ML-HSE06, on the structure from r2SCAN predicts that Lu2Hf2Te7 [No. 87] has an electronic permittivity of 9.3.